Calculated results with some random noise added

[approximate hybrid DFT (HSE06)] ferroelectric orthorhombic HfO2, complex of the O vacancy and Sr on the Hf site: transition level above valence band (-2/-4) = 6.12 eV
[approximate hybrid DFT (HSE06)] 4H-SiC (P6_3mc), complex of the Si vacancy and Ti on the Si site (remark: Ti_Si–v_Si(+1) can rearrange into a lower defect; Ti_Si–v_Si(0) can rearrange into a lower defect; Ti_Si–v_Si can rearrange into a lower defect): transition level above valence band (+1/0) = -0.29 eV